# Surrogate-model predictions for known or invented materials

CrP2Se6 (space group Fdd2) was studied in ML-r²SCAN+rVV10, where its predicted dE_g^dir/d ln V equals 0.69 eV.